* Na3Be2CaP3 (Cmcm, No. 63), (112) surface plane: ML-DFT (r2SCAN) E_surf 0.68 J/m2